Estimates, from a fitted model

Columns: ML-estimated band gap E_g [eV]; ML-estimated T_m [K]; ML-estimated Young modulus [GPa]; ML-estimated bulk modulus K [GPa]; ML-estimated average volume per atom [Å³]
K₄V₂Ge₃O₁₀ 2.25 1472 90 70 14.93
NaInSe₀.₁₄S₁.₈₆ 2.85 1200 64 45.8 21.3
AsTeRu 0.80 1484 212 121 19.38
Dy₃Al₀.₅Sn₀.₀₃Si₀.₉₇S₇ 2.58 1575 88 73 20.9
Y₂Te₃CrO₁₂ (Pnma, No. 62) 2.65 1517 132 92 12.97
Sr₁.₈₈Ca₀.₁₂NiWO₆ 3.16 2188 174 152 12.23
Zn0.16Cu1.84MnGeS4 2.21 1175 74 79 19.42
BiInS3 1.39 1108 53 43.7 23.6